CGe2La2Mo2 (Cmcm, orthorhombic) by ML-r2SCAN → elastic constant (C12) 76 GPa